Calculated results with some random noise added

A substitutional Y impurity at the Al site paired with a substitutional Ti impurity at the Al site in α-Al2O3 (R-3c) was studied in approximate HSE06, where its binding energy (positive if they attract) (between neutral defects) equals 0.02 eV. A substitutional La impurity at the Hf site paired with a substitutional Ba impurity at the Hf site in baddeleyite-type HfO2 was studied in approximate HSE06, where its binding energy (positive if they attract) (Ba_Hf(-2) + La_Hf(-1) → Ba_Hf–La_Hf(-3)) equals -0.18 eV.